Read every value below as a machine-learned estimate of what the stated method would give, not as a calculation or measurement. Some random noise has been added.

With exchange and correlation described by surrogate HSE06, the pairwise binding energy for the 1NN complex of one Na atom in place of a host Te atom with Be occupying one Te site in monolayer MoTe2 (remark: all defects neutral) is 0.5 eV.
With the surrogate r2SCAN functional, the relaxed work of separation (cost per unit area of detaching the film, with the impurity on the more favourable face) for Pd(111) in contact with HfO2(210) (polar orthorhombic hafnia structure) across an interface containing a sheet density of 9.6e14 B atoms per cm² (remark: not checked against measurements) works out to 1.48 J/m².
For the nearest-neighbour configuration of the Pd_i defect and one Ca atom in place of a host B atom in BN (P63/mmc), the pair binding strength (energy by which the neutral pair lies below its separate neutral constituents) at the surrogate HSE06 level of theory is 5.00 eV.
The surrogate r2SCAN prediction for the impurity-modified work of separation of the Ir(001)/LiYF4(112) (scheelite structure) stack with 1/4 ML of Si between the layers (remark: not checked against measurements) is about 0.4 J/m2.
For the Mg-on-Si substitution at the interface of ScPt3 on Si(111) (remark: an idealized interface), surrogate r2SCAN gives the best-site segregation energy (interface minus semiconductor interior) as about -3.40 eV.
Using surrogate r2SCAN, we find that the energy of segregation (dopant at the optimal interface site minus dopant in the semiconductor) for an interface between Cu and Si(111) containing Zn at an interstitial site (remark: an idealized interface) is -0.7 eV.
The value we adopt for the surrogate HSE06 total association energy (energy released when the vacancy and all dopants come together, all species neutral) of a cluster of one N and three Al substituted next to a vacancy in Si is 5.2 eV.
Surrogate HSE06 puts the binding energy (cost of moving the two defects far apart, all species neutral) for a pair of adjacent defects in hexagonal La2O3 comprising a single O vacancy and a single Si atom replacing O at about 2.4 eV.
Density functional theory with surrogate r2SCAN puts the relaxed separation work for the Sb(0001)/TaSi2(10-11) (C40 structure) interface after the addition of H at 8.1 atoms per nm² (remark: not checked against measurements) at 0.45 J/m².
Next is substitutional In at the buried interface of amorphous Zr0.9Y0.1O1.95-covered Si(001) (remark: an idealized interface; a learned potential made the glass), where surrogate r2SCAN puts the segregation energy (best interface site versus semiconductor bulk, negative values favour pile-up) at about -0.28 eV.
For the film-substrate work of separation (including relaxation, with the impurity remaining on the surface where it is more stable) for the Sn(100)-on-antifluorite-type Li2O(111) interface carrying Cr at a coverage of 1 ML (remark: this method failed a lab check: a work of adhesion's change between two substrates), the surrogate r2SCAN+rVV10 value is 0.7 J/m².
The relaxed film-substrate work of separation that surrogate r2SCAN assigns to Sn(100) in contact with YF3(010) (β-YF3 structure) across an interface containing 9.0 atoms of Si per square nanometre (remark: not checked against measurements) is 0.3 J/m².
With the surrogate r2SCAN functional, the segregation energy (negative when the best interface site is more stable than a site inside the semiconductor) for the Se_Si substitutional defect where Pd meets Si(001) (remark: an idealized interface) works out to -2.24 eV.
As for cubic BN with a single Cu interstitial sitting right next to an extra Ru atom between lattice sites (remark: all defects neutral), the pairwise binding energy with surrogate HSE06 comes out at 2.2 eV.
Entry for S on a host lattice site at the plane of contact between La2Ni3 (relaxed from COD 1540869) and Si(110) (remark: an idealized interface): surrogate r2SCAN interfacial segregation energy = about -5.18 eV.
Surrogate r2SCAN | H at an interstitial site at the Ge(001) face beneath a layer of TaMoN (remark: an idealized interface) | minimum segregation energy (interface minus semiconductor interior, at the most favourable site) | -1.90 eV
The surrogate r2SCAN data give the segregation energy (energy change on moving the dopant from inside the semiconductor to its most stable interface site) for the Nb3Ge/Si(001) interface with the Cl interstitial (remark: an idealized interface) as -2.1 eV.
The surrogate r2SCAN functional places the work of separation for Ca(001) in contact with ScB2(10-11) (aluminium diboride structure) across an interface containing 2.4 B atoms per square nanometre (remark: not checked against measurements) at about 1.5 J/m².
